Properties predicted by machine learning for known or invented materials (not calculations).

Within ML-r²SCAN+rVV10 shifted to the HSE06 gap, KRb3C12O4F8 (P1) is found to have an α_dir(589 nm) of 0.0 per μm. Within ML-DFT (r2SCAN), Na3MgF7 (C2/m) is found to have a C13 of 31 GPa. Within ML-r²SCAN + spin-orbit coupling, La3Th3Ag3Se8S4 (P-1) is found to have a conduction-band spin-splitting constant α of 0.0000 eV Å. Within ML-DFT (r2SCAN), CuMg14AlO16 (P4/mmm) is found to have a highest LO phonon frequency at Γ of 740 1/cm. C30H39N3S7 (P1) was studied in ML-r²SCAN+rVV10 shifted to the HSE06 gap, where its threshold energy for direct absorption of 1 per micrometer equals 2.64 eV. RbHgYCl6 (P-31c) was studied in ML-r²SCAN + spin-orbit coupling, where its conduction-band spin-splitting constant α equals 0.0000 eV Å. YbMnNi5Ir (R-3c) was studied in ML-DFT (r2SCAN), where its energy width ΔE of the hyperbolic window equals 0.000 eV. LaIrO4 (R-3m) was studied in ML-DFT (r2SCAN), where its color coordinate L* equals 51.3. Within ML-DFT (r2SCAN), FeAsN (P21/c) (T = 300 K) is found to have a constant-volume volumetric heat capacity ρc_v of 2.61 MJ/(m³ K). Within ML-DFT (r2SCAN), La4Zn4In6Ni (Cmcm) is found to have a C66 of 39.9 GPa. Within ML-DFT (r2SCAN), NiAuTe4 (P21/c) is found to have an interband contribution to ε_2 at 5 eV of 5.10. LaAsS4 (C2/m) was studied in ML-r²SCAN+rVV10, where its density equals 3.51 g/cm^3.